Output of a DFT surrogate for real and hypothetical materials

The (11-20) surface of CuNbO3 in R-3c was studied in ML-r2SCAN, where its energy of adsorption of CH3 (r²SCAN meta-GGA) equals 0.7 eV.
GaInTa4C2(0001) in P-6m2, hexagonal was studied in ML-RPBE, where its DFT-RPBE CO adsorption energy equals -2.3 eV.
Sc2SrO2(112) in I4/mmm, tetragonal was studied in an ML model of the study of adsorption in HSE06 (starting from r²SCAN+rVV10's structures), where its hydrogen adsorption energy calculated with the HSE06 hybrid functional equals -1.0 eV.
Fe4O5(111) in Fmm2, orthorhombic was studied in an ML model of the study of adsorption in HSE06+D4 (starting from r²SCAN's structures), where its ΔE_ads of H (HSE06-D4) equals -0.9 eV.
The (10-13) surface of Fe2BiO in P-3m1 was studied in ML-RPBE, where its RPBE-calculated oxygen adsorption energy ΔE_O* equals 0.3 eV.
ZnCuYP2(11-20) in P3m1, trigonal was studied in an ML model of the study of adsorption in HSE06+D4 (starting from r²SCAN's structures), where its ΔE_ads(OH) at the HSE06-D4 level equals -0.9 eV.
The (10-10) surface of InNb3N2 in P63/mmc was studied in ML-r2SCAN, where its Ead of H using r²SCAN equals -0.6 eV.
Within ML-BEEF-vdW, on RPBE's structures, V4Na5N8(011) in P1, triclinic is found to have a CO adsorption energy (BEEF-vdW) of -1.1 eV.
The (110) surface of Pd6Bi2Te in Immm was studied in an ML model of the study of adsorption in HSE06 (starting from r²SCAN's structures), where its ΔE_ads(CO) at the HSE06 level equals -1.3 eV.
Within ML-RPBE, CaLi2I4(010) in C2/m, monoclinic is found to have a DFT-RPBE OH adsorption energy of 1.0 eV.
Within ML-RPBE, the (11-20) surface of Mn2Ru3Sn in P-3m1 is found to have a RPBE-calculated chlorine adsorption energy ΔE_Cl* of -1.4 eV.
Within ML-RPBE, PtNi5Fe6V5Sc5(010) in Immm, orthorhombic is found to have a DFT-RPBE COOH adsorption energy of -2.0 eV.
Within ML-r2SCAN, the (021) surface of ZrTi2O in Cmmm is found to have an Ead of F using r²SCAN of -3.1 eV.
Within ML-RPBE, Ir2ZrAs2(011) in Pnma, orthorhombic is found to have a RPBE-calculated hydrogen adsorption energy ΔE_H* of -0.5 eV.
CdMg11Sc(100) in C2/m, monoclinic was studied in ML-RPBE, where its RPBE-calculated sulfur adsorption energy ΔE_S* equals -2.5 eV.
Pd3S2(10-11) in R32, rhombohedral was studied in ML-r2SCAN, where its Ead of H using r²SCAN equals 0.0 eV.
Within an ML model of the study of adsorption in HSE06+D4 (starting from r²SCAN's structures), GaCdAsTe(11-20) in R3m, rhombohedral is found to have a ΔE_ads(CO) at the HSE06-D4 level of -0.4 eV.
Within ML-r2SCAN, U3O8(100) in Cmmm, orthorhombic is found to have an Ead of F using r²SCAN of -0.3 eV.
Within an ML model of the study of adsorption in HSE06 (starting from r²SCAN+rVV10's structures), AlTi2(001) in I4/mmm, tetragonal is found to have a ΔE_ads(NH3) at the HSE06 level of -1.1 eV.
InRhMg2(105) in P4/mmm, tetragonal was studied in an ML model of the study of adsorption in HSE06+D4 (starting from r²SCAN's structures), where its ΔE_ads(H2O) at the HSE06-D4 level equals -0.7 eV.
L12 Fe3Au(110) was studied in an ML model of the study of adsorption in HSE06 (starting from r²SCAN+rVV10's structures), where its ΔE_ads(CO) at the HSE06 level equals -1.6 eV.
Within ML-RPBE, Ga7AlMn5Ti6(112) in P4/mmm, tetragonal is found to have a RPBE-calculated sulfur adsorption energy ΔE_S* of -2.5 eV.
In4Pt4Y(0001) in P63/mmc, hexagonal was studied in ML-BEEF-vdW, on RPBE's structures, where its energy of adsorption Ead of hydrogen at the BEEF-vdW level equals -0.2 eV.
Fe2BaB2(100) in I4/mmm, tetragonal was studied in ML-BEEF-vdW, on RPBE's structures, where its energy of adsorption Ead of oxygen at the BEEF-vdW level equals -1.9 eV.